Neural-network predictions for materials that may not exist

Compound & Space group & Method & Average sound speed v$_{avg}$ [km s⁻¹] \\
\hline
Ca2CoPd9 & P4/mmm & ML-DFT-r2SCAN & 2.34 \\
Cs$_6$O$_6$U & R$\bar{3}$m, No. 166 & ML-DFT-r2SCAN & 1.69 \\
IrPPd & P$\bar{6}$2m, No. 189 & ML-DFT-r2SCAN & 2.23 \\
Fe4AlZn4 & I4/mmm & ML-DFT-r2SCAN & 2.88 \\
PdZn$_2$ & C2/c, No. 15 & ML-DFT-r2SCAN & 2.48 \\
Mg$_4$O$_{19}$Ta$_6$ & I23, No. 197 & ML-DFT-r2SCAN & 2.83 \\
Ba2La2Zn & C2/c & ML-DFT-r2SCAN & 1.50 \\
Nb2W3Mo3 & Immm & ML-DFT-r2SCAN & 3.36 \\
InMn$_4$Ti$_5$ & P4/m, No. 83 & ML-DFT-r2SCAN & 3.26 \\
LiMn7Zn14Mo2 & C2/m & ML-DFT-r2SCAN & 3.02 \\
Cu$_2$O$_3$SnTeZn & P1, No. 1 & ML-DFT-r2SCAN & 2.31 \\
Ba$_3$OS$_2$ & P$\bar{3}$m1, No. 164 & ML-r2SCAN+rVV10 & 2.63 \\
La4Sb2PtN2 & C2/m & ML-r2SCAN+rVV10 & 2.29 \\
Al$_3$Bi$_4$GaSr$_2$ & P$\bar{4}$m2, No. 115 & ML-DFT-r2SCAN & 1.51 \\
Hf$_2$RhZn$_3$ & R$\bar{3}$m, No. 166 & ML-DFT-r2SCAN & 2.78 \\
Zr2RhPt & Pmn21 & ML-DFT-r2SCAN & 2.24 \\
Ge$_3$RuTe & I4mm, No. 107 & ML-DFT-r2SCAN & 2.92 \\
CaMg2CoGa & P4/mmm & ML-DFT-r2SCAN & 3.30 \\
KMnRbS$_3$ & P$\bar{1}$, No. 2 & ML-r2SCAN+rVV10 & 1.97 \\
B$_2$Co$_5$In$_{12}$Si$_3$Sm$_2$ & P6$_3$/mmc, No. 194 & ML-DFT-r2SCAN & 2.95 \\
AsCa$_2$Pd$_2$ & Immm, No. 71 & ML-DFT-r2SCAN & 2.54 \\
V2CrRu & R3m & ML-DFT-r2SCAN & 4.17 \\
Ga3OI7 & P3m1 & ML-r2SCAN+rVV10 & 1.48 \\
Sc5AsSe5 & C2 & ML-DFT-r2SCAN & 3.55 \\
F$_8$MnZn$_3$ & Cm, No. 8 & ML-r2SCAN+U & 2.34 \\
Ge$_2$InW$_2$ & P6/mmm, No. 191 & ML-DFT-r2SCAN & 2.81 \\
TiTaMoO6 & P-31c & ML-r2SCAN+U & 4.25 \\
GaPt$_3$Rh & Cmcm, No. 63 & ML-DFT-r2SCAN & 2.33 \\
AlAs$_3$GaGe$_3$Ti$_{10}$ & P4mm, No. 99 & ML-DFT-r2SCAN & 3.98 \\
Ni$_2$Pd$_2$Pt$_2$RuW & P4/mmm, No. 123 & ML-DFT-r2SCAN & 2.89 \\
As$_2$Au$_2$CaLa & P3m1, No. 156 & ML-DFT-r2SCAN & 2.24 \\
As$_5$MoSc$_5$ & C2/m, No. 12 & ML-DFT-r2SCAN & 3.76 \\